# Neural-network predictions for known or invented materials (not calculations)

Crystal	Method	Unrelaxed work of adhesion [J/m²]
1L-GaS in contact with ZrC(100)	ML-r2SCAN+rVV10	0.5